Surrogate-model predictions

OZn, Mo-Ag pair (Mo(Zn)–Ag(Zn)) / estimated HSE06 / E_bind for (Ag(Zn)-Mo(Zn))[+] formed from Ag(Zn)[-] + Mo(Zn)[2+] (> 0 is attractive): 1.05 eV
m-HfO2, O-Mo pair (O(i)–Mo(Hf)) / ML-estimated HSE06 / E_bind for EF at midgap (> 0 is attractive): 0.98 eV
CuAu-I ordered As2GaIn (P-4m2), Nb-Al pair (Nb(In)–Al(Ga)), ordered arrangement of the alloy atoms / ML-estimated HSE06 / E_bind for EF at the CBM (> 0 is attractive): 0.01 eV
AlAs, Sn diffusing interstitially, q = 0 / surrogate r2SCAN / migration barrier: 1.06 eV
AlN, Sr-Ca pair (Sr(Al)–Ca(Al)) / estimated HSE06 / E_bind for (Ca(Al)-Sr(Al))[-] formed from Ca(Al)[-] + Sr(Al)[0] (> 0 is attractive): 0.24 eV
monoclinic O2Zr, O-N pair (O(i)–N(O)) / surrogate HSE06 (remark: shallow levels aren't counted) / (2+/+) defect level above the top of the valence band: 2.12 eV
monoclinic Ga2O3, Co-P pair (Co(i)–P(O)) / ML-predicted HSE06 / E_bind for neutral pair from neutral constituents (> 0 is attractive): 2.23 eV
Ge (Fd-3m), Ni migration by the interstitial mechanism, diamond-cubic, charge +2 / ML-estimated r2SCAN / migration barrier: 0.41 eV
C-type O3Y2, pair made of an interstitial vanadium atom and an interstitial Cu atom / surrogate HSE06 / E_bind for (Cu(i)-vanadium(i))[4+] formed from Cu(i)[+] + vanadium(i)[3+] (> 0 is attractive): -0.47 eV
orthorhombic NiSi (Pnma), vacancy-mediated Mg diffusion on the Si sublattice / ML-r2SCAN / migration barrier: 1.96 eV
quartz (O2Si) (P3_221), Si-Li pair (Si(O)–Li(Si)) / ML-predicted HSE06 / E_bind for (Li(Si)-Si(O))[3+] formed from Li(Si)[+] + Si(O)[2+] (> 0 is attractive): 10.1 eV
Si, H-Se pair (H(i)–Se(Si)) / ML-predicted HSE06 / E_bind for neutral pair from neutral constituents (> 0 is attractive): 1.68 eV
CdTe, vacancy-Y pair (V(Te)–Y(Cd)) / estimated HSE06 (remark: shallow levels aren't counted) / (0/-) defect level above the top of the valence band: 1.51 eV
A-type La2O3, Na-Y pair (Na(i)–Y(La)) / estimated HSE06 / E_bind for (Y(La)-Na(i))[-] formed from Y(La)[-] + Na(i)[0] (> 0 is attractive): 0.27 eV
GaSb, Be-P pair (Be(i)–P(Ga)) / surrogate HSE06 / E_bind for (P(Ga)-Be(i))[2+] formed from P(Ga)[2+] + Be(i)[0] (> 0 is attractive): 0.67 eV
TeZn, vacancy-mediated W diffusion on the Zn sublattice, q = +2 / ML-estimated r2SCAN / migration barrier: 1.84 eV
HfO4Zr (Pc), W-In pair (W(Hf)–In(Hf)), ordered arrangement of the alloy atoms / ML-estimated HSE06 (remark: shallow levels aren't counted) / (-/2-) defect level below the bottom of the conduction band: 0.72 eV
rutile GeO2 (P4_2/mnm), Sr-Si pair (Sr(Ge)–Si(Ge)) / ML-estimated HSE06 (remark: shallow levels aren't counted) / (+/0) defect level above the top of the valence band: 0.51 eV
CaF2 (Fm-3m), Hf on Ca's site next to Hf on Ca's site / ML-HSE06 / E_bind for (Hf(Ca)-Hf(Ca))[3+] formed from Hf(Ca)[+] + Hf(Ca)[2+] (> 0 is attractive): -0.33 eV
MgO (Fm-3m), C on Mg's site next to Te on O's site / surrogate HSE06 / E_bind for (C(Mg)-Te(O))[6+] formed from C(Mg)[2+] + Te(O)[4+] (> 0 is attractive): 0.54 eV
sinoite (N2OSi2), N-Cl pair (N(O)–Cl(N)) / ML-estimated HSE06 / E_bind for EF at the CBM (> 0 is attractive): -0.77 eV
β-N4Si3 (P6_3/m), Mn-Ag pair (Mn(i)–Ag(Si)) / ML-predicted HSE06 (remark: shallow levels aren't counted) / (-/2-) defect level above the top of the valence band: 2.94 eV
diamond (C), Co-O pair (Co(i)–O(C)) / estimated HSE06 / E_bind for (O(C)-Co(i))[-] formed from O(C)[-] + Co(i)[0] (> 0 is attractive): 4.75 eV
θ-Al2O3 (C2/m), Sb diffusing interstitially, q = +1 / ML-estimated r2SCAN / migration barrier: 0.53 eV